Rough figures, taken from calculations and perturbed at random

* HfZrO4 (Pc), interstitial B diffusion, ordered ferroelectric, charge +3: approximate HSE06 energy barrier for diffusion (excluding formation) (along [1 0 0]) 0.75 eV
* Si (Fd-3m), interstitial Fe atom [+1], diamond-cubic, unpaired electrons: 3: approximate HSE06 (remark: The lowest form's or the saddle's largest moves, in the smaller cell and then in HSE06, add up to over 0.8 Å, so HSE06's value is less sure) kinetic barrier to long-range diffusion (in all three dimensions) 0.28 eV
* monoclinic ZrO2, substitutional Si on the Zr sublattice beside substitutional Ga on the Zr sublattice: approximate HSE06 (remark: the host may rearrange around Ga_Zr–Si_Zr(+1); the host may rearrange around Ga_Zr–Si_Zr(+2)) energy of the +2/+1 transition above the valence band top 0.81 eV
* monoclinic HfO2 (P21/c), S-on-O substitution as a nearest neighbour of one Cu atom in an interstitial position: approximate HSE06 (remark: a level of S_O–Cu_i may be missing) binding energy (positive if they attract) (Fermi level at the conduction band's bottom) 0.78 eV
* alpha-Al2O3 (R-3c), 1NN complex of one N atom in place of a host O atom with F on the O sublattice: approximate HSE06 binding energy (Fermi level at the conduction band's bottom) -0.04 eV
* 4H-SiC (P63mc), P on C's site next to P on C's site: approximate HSE06 binding energy (positive if they attract) (between neutral defects) -0.18 eV
* 2H-MoS2 (P63/mmc), complex of C in place of one S atom and N substituting for S: approximate HSE06 binding energy of the neutral pair 0.48 eV
* wurtzite AlN (P63mc), O_N-V_N complex: approximate HSE06 depth of the +1/0 level below the CBM 1.5 eV